Ba₂MgSbAs [Cmc2₁, no. 36] was studied in ML-r2SCAN+rVV10, where its isochoric specific heat at 298 K equals 0.243 J/(g K).
Mn₃Ga₂Y₁₂Se₂₄ [I-4m2, no. 119] was studied in ML-r2SCAN shifted to the HSE06 gap, where its birefringence at 589 nm equals 0.026.
Within ML-DFT-r2SCAN, SrZn₂InIr [I4mm, no. 107] is found to have a cohesive energy of 3.17 eV/atom.
Within ML-DFT-r2SCAN, Co₉Ni₃Ge₄C₂ [P4/mmm, no. 123] is found to have a resistivity times mean free path of 21.9 ×10⁻¹⁶ Ω m².
amorphous Ti65Nb21Bi10Sb4 oxide was studied in ML-r2SCAN with HSE06's shift (remark: a learned potential made the glass; this method failed a lab check), where its refractive index at 633 nm equals 2.374.
Within ML-DFT-r2SCAN, La2Ru12P7 [P-6] is found to have a reflectance (650 nm) of 54.1 %.
Tl2Te3 [R-3] was studied in ML-r2SCAN+rVV10, where its highest phonon frequency equals 149 cm-1.
Fr₂LiYBr₆ [Fm-3m, no. 225] was studied in ML-r2SCAN+rVV10 shifted to the HSE06 gap, where its Abbe number equals 32.6.
Within ML-DFT-HSE06, Cs2SeBr4F2 [I4/mmm] is found to have a predicted least direct gap of 3.01 eV.
Mo₆NbRu₂ [C2/m, no. 12] was studied in ML-DFT-r2SCAN, where its mean interband ε2 from 800 to 2500 nm equals 64.7.
Y₃Mg₃PtCuZn [C2, no. 5] was studied in ML-DFT-r2SCAN, where its reflectance (633 nm) equals 64.7 %.
scheelite SmVO₄ (evaluated at temperature T = 300 K) was studied in ML-DFT-r2SCAN, where its median speed (heat carriers) equals 2.95 km/s.
Ca₃Sn₂N₂ [I4/mmm, no. 139] was studied in ML-DFT-r2SCAN, where its interband ε2 (2 eV) equals 4.61.
Within ML-r2SCAN with spin–orbit coupling, BaPdCl6 [C2/c] is found to have a valence spin splitting coefficient α of 0.0000 eV Å.
TaPd5 [Cmmm] was studied in ML-DFT-r2SCAN (remark: probably metallic, and in good metals electrons carry most of the heat), where its minimum lattice thermal conductivity equals 0.89 W/(m K).
TiAs₂O₇ [Im-3m, no. 229] was studied in ML-DFT-r2SCAN, where its distance to the next valence band equals 0.000 eV.
Within ML-r2SCAN with spin–orbit coupling, Mg2U2Ag2SeS7 [C2/c] is found to have a valence spin splitting of 0.00 meV.
MnNbMg [I4mm, no. 107] was studied in ML-DFT-r2SCAN, where its log moment slope with log volume equals 1.14.
Ba₂AuSn₂ [C2/m, no. 12] was studied in ML-DFT-r2SCAN, where its magnetic moment equals 0.001 μB per atom.
Rb₂Sc₂Ni₃Te₂Se₅ [P1, no. 1] was studied in ML-r2SCAN shifted to the HSE06 gap, where its onset of direct absorption at 10 per μm equals 1.89 eV.
Within ML-r2SCAN+rVV10, Ag(001) on Mo-ended Mo3Si(001) (A15 structure) (remark: this method failed a lab check) is found to have a work of adhesion (at most twice the metal's surface energy) of 2.48 J/m².
K₄UO₅ [I4/m, no. 87] (evaluated at temperature T = 300 K) was studied in ML-DFT-r2SCAN, where its lattice thermal diffusivity equals 1.30 mm²/s.
Within ML-DFT-r2SCAN, Ba10Sr17Mg12Pd12 [P-31m] is found to have an absorption of a small sphere in water (700 to 1350 nm) of 6.71 μm²/μm³.
Within ML-r2SCAN+rVV10, glassy Ga₀.₇₂Mg₀.₂₈O₁.₃₆ (remark: a learned potential made the glass) is found to have a mean coordination of the cations of 4.58.
AcBi₁₃RuO₂₄ [Pca2₁, no. 29] (evaluated at temperature T = 300 K) was studied in ML-DFT-r2SCAN, where its median lifetime (heat carriers) equals 5.4 ps.
Within ML-r2SCAN+rVV10, HfOSe [P4/nmm, no. 129] is found to have a zero point energy of 48.0 meV/atom.
The (0001) face of YCrSeO₆ [P-31c, no. 163] was studied in ML-r2SCAN+U, where its predicted gap at face equals 1.52 eV.
Within ML-DFT-r2SCAN, KYAs2O7 [P-1] is found to have a hydrostatic bulk modulus of 33 GPa.
NiCr₃P₆Ge₂O₂₄ [P1, no. 1] was studied in ML-r2SCAN+U, where its elastic constant (C66) equals 61.1 GPa.
Within ML-DFT-r2SCAN, YScCr₂B₈ [P2/m, no. 10] is found to have a reflectance (633 nm) of 50.0 %.
PtInSn [Fmm2, no. 42] was studied in ML-DFT-r2SCAN, where its width of hyperbolic range equals 0.000 eV.
Cs₂K₂RuO₄ [C2/m, no. 12] was studied in ML-DFT-r2SCAN, where its Young's modulus equals 36.9 GPa.